# Learned estimates of DFT results for possibly hypothetical materials

According to ML-r²SCAN, La3Cu2Ge4 (space group #12) has a ν of 0.231.